Learned estimates of DFT results for real and hypothetical materials (not calculations):

We ran ML-r²SCAN on a learned potential's paths on Ag migration by the vacancy mechanism in Zn3In7Ag13Au (space group C2/m) (path: the easiest) and found that its activation energy for migration is 0.51 eV. When GaN/In0.3125Al0.6875N on AlN(0001) is calculated with ML-HSE06 with spin–orbit coupling (remark: this method failed a lab check), the conduction band lineup (In0.3125Al0.6875N measured from GaN) is -0.34 eV. We ran ML-DFT (r2SCAN) on the (011) face of Sc2Cr4Au5 (space group Ibam, #72) and found that its vacuum work function is 4.13 eV. We ran ML-DFT (PBEsol) on the (111) face of Sr(ClO3)2 (space group Pa-3, #205) and found that its γ_surf is 0.23 J/m². When LaTh10InP8 (space group R3m) is calculated with ML-r²SCAN+rVV10, the predicted band gap Eg is 0.00 eV. When non-crystalline Zr0.89La0.06Hf0.05O1.111N0.572 is calculated with ML-r²SCAN+rVV10 (remark: a learned potential made the glass), the formation energy is -2.96 eV per atom. When the interface between Nb(110) and La2SiO5(−101) is calculated with ML-r²SCAN+rVV10 (remark: this method failed a lab check), the reversible work per unit area to separate the interface into two free surfaces is 1.43 J/m². We ran ML-DFT (r2SCAN) on amorphous C58N32Ti10 (remark: a learned potential made the glass; the modulus is about 15% above a fully relaxed glass's) and found that its tensile modulus is 116 GPa. We ran ML-DFT (r2SCAN) on amorphous silicon strontium oxide (Sr/(Si+Sr) = 0.37) (remark: a learned potential made the glass) and found that its formation energy is -3.09 eV per atom. We ran ML-r²SCAN+rVV10 on Ba2InAs2F (space group P42/mcm, #132) and found that its bulk modulus is 44.5 GPa. When WSSe monolayer (S side down) in contact with TaN(110) is calculated with ML-r²SCAN+rVV10, the unrelaxed work of adhesion is 1.47 J/m². We ran ML-DFT (r2SCAN) on LuPuO4 (space group R-3m, #166) and found that its CBM effective mass is 3.4 m₀.